None of the values below was calculated or measured; each is a machine-learned estimate of what the named method would yield. Some random noise has been added.

The value we adopt for the ML-estimated HSE06 pairwise binding energy of W substituting for Ge next to the P-on-Si substitution in SiGe, ordered as zinc blende (the real alloy is random) (remark: all defects neutral) is 1.81 eV.
Modelling the 1NN complex of interstitial Cu with the S-on-Si substitution in SiGe, ordered as zinc blende (the real alloy is random) (remark: all defects neutral) with ML-estimated HSE06, one finds that the pairwise binding energy is 0.8 eV.
Note on germanium with Hf at an interstitial site sitting right next to the Co_Ge substitutional defect: neutral-pair binding energy (positive when the pair is more stable than its separate neutral parts) with ML-estimated HSE06 is about 2.1 eV.
The binding energy (separated minus paired, all defects neutral) for a pair of adjacent defects in germanium comprising the Au interstitial and N at a site normally held by Ge, according to ML-estimated HSE06, is 2.22 eV.
In ML-estimated HSE06, the trapping energy (energy released when the neutral cluster binds one more neutral interstitial) associated with one Ni atom in an interstitial position held at a vacancy whose nearest neighbours include three N in Ge is about 1.6 eV.
What does ML-estimated HSE06 give for the pair dissociation energy (energy needed to split the neutral pair into isolated neutral defects) of a single Fe interstitial paired with the Li_i defect at nearest-neighbour distance in silicon? about 1.1 eV.
Based on ML-estimated HSE06, the neutral complex binding energy for a complex of interstitial Ag and interstitial Ag at nearest-neighbour separation in Ge (Fd-3m) is estimated at 1.1 eV.
The value we adopt for the ML-estimated HSE06 neutral binding energy (referenced to the two isolated neutral defects, positive if pairing is favoured) of the nearest-neighbour configuration of the Mn_i defect and one Zn atom in place of a host Si atom in SiGe is 1.9 eV.
The value we adopt for the ML-estimated HSE06 attachment energy (one extra neutral interstitial joining a neutral cluster, positive if bound) of the defect in Si (Fd-3m) made by adding the Li_i defect to the dopant-decorated vacancy Ge3V is about 1.80 eV.
Checked the ML-estimated HSE06 neutral-pair binding energy (positive when the pair is more stable than its separate neutral parts) for substitutional F and an interstitial Co atom side by side in germanium and got 2.2 eV.
The binding energy (drop in energy from two distant neutral defects to one neutral pair) for the nearest-neighbour pair of Fe at an interstitial site and substitutional Ag on the Ge site in SiGe, according to ML-estimated HSE06, is 1.3 eV.
If you need the interstitial trapping energy for the Na interstitial bound to the Mg4V complex in germanium (remark: all defects neutral), ML-estimated HSE06 gives about 1.10 eV.
Using ML-estimated HSE06, we find that the association energy (energy released on pairing, with all species neutral) for one F atom in place of a host Si atom paired with the Si vacancy at nearest-neighbour distance in SiGe, ordered as zinc blende (the real alloy is random) is about 1.4 eV.
For one Pt atom in an interstitial position added to a vacancy whose nearest neighbours include one P in Ge (Fd-3m) (remark: all defects neutral), the binding energy of the added interstitial at the ML-estimated HSE06 level of theory is 4.2 eV.
